ML-r²SCAN+rVV10 predicts that the (111) surface of PoSe2O6 in Pa-3 has a surface energy σ of 0.46 J/m2. ML-HSE06 predicts that K2Sr3Br8 in C2/m has a predicted band gap Eg of 5.77 eV. ML-r²SCAN+rVV10 gives FrBaNa4MgBi3 in Pmc21 a hole effective mass of 0.56 m0. ML-r²SCAN with HSE06 band edges predicts that H_i in LiTaO3 in R3c (in the growth that favours it most) (remark: further charges may be stable) has an E_form (EF at midgap) of 0.07 eV. ML-r²SCAN+rVV10 with HSE06 band edges gives C15 YNi2(111) on hexagonal aluminum nitride (10-10) (remark: this method failed a lab check) an n-SBH of 2.60 eV. ML-HSE06 predicts that CdPtO3 in R-3 has a static dielectric constant ε0 of 10.9. ML-r²SCAN+rVV10 predicts that a-GeTeS (atomic ratio Ge:Te:S = 23:48:29) (remark: a learned potential made the glass) has a Young's modulus of elasticity of 18.5 GPa. ML-r2SCAN predicts that a RuIrO5(130) slab in Cmcm has a work function φ of 6.52 eV. ML-r²SCAN+rVV10 gives a bcc lithium(111)/tetragonal chromium dioxide (100) junction (remark: this method failed a lab check) a work per unit area to separate the interface into two free surfaces of 4.40 J/m2. ML-PBEsol predicts that LiYCuAl in F-43m has a G of 40.8 GPa. ML-r2SCAN predicts that Y2RhAl3 in R-3m has an ωp of 4.17 eV. ML-r²SCAN+rVV10 gives bilayer HgAl2Se6 (remark: this method failed a lab check) an energy per unit area required to separate the layers of 0.290 J/m2. ML-r2SCAN gives Np2Pt2In in P4/mbm an ωp of 2.38 eV. ML-r²SCAN with hybrid band edges predicts that amorphous P0.8Ga0.2O2.3 on SiGe (remark: a learned potential made the glass; this method failed a lab check) has a conduction band offset (P0.8Ga0.2O2.3 minus SiGe) of 3.58 eV. ML-r2SCAN gives Li2TiAg2S4 in I-42m a static dielectric constant ε0 of 7.7. ML-r2SCAN gives a dilute Ag solute in Sn in I41/amd a solution energy referenced to the solute's elemental chemical potential of 0.42 eV. ML-r²SCAN+rVV10 predicts that HfTa2O7 in Ima2 has a hole effective mass of 3.06 m0. ML-r²SCAN and HSE06 gives Ba7Bi(BO3)6 in R-3 a static dielectric constant ε0 of 12.9. ML-r2SCAN gives the scandium phosphide/AlGaAs2(110) metal-semiconductor junction an areal energy density of the interface of 0.67 J/m2. ML-r2SCAN predicts that Ir alloyed with O (T = 650 K) has a grain boundary segregation free energy of -1.39 eV. ML-PBEsol predicts that a Mo6Ru2Rh3W4(112) slab in Pnma has a work function φ of 4.66 eV. ML-r2SCAN predicts that a TbCdAs2(111) slab in P4/mmm has a work function φ of 4.23 eV. ML-r2SCAN predicts that RuZr3Co4 in R-3m has a B0 of 164 GPa. ML-r2SCAN gives FeCoB metallic glass (atomic ratio Fe:Co:B = 73:18:9) (remark: a learned potential made the glass; the modulus is about 15% above a fully relaxed glass's) a Young's modulus of elasticity of 156 GPa.